Surrogate-model predictions

Task: estimate the ML-estimated HSE06 result for an O interstitial beside a Cu_i interstitial in polar orthorhombic HfO2 (remark: shallow levels aren't counted).
Answer: -1/-3 ionization level above the VBM 5.13 eV

Q: What does ML-predicted HSE06 give for a complex of substitutional boron on the silicon sublattice and calcium replacing a silicon atom in silicon (remark: shallow levels aren't counted)?
A: The +1/0 ionization level above the VBM is 0.13 eV.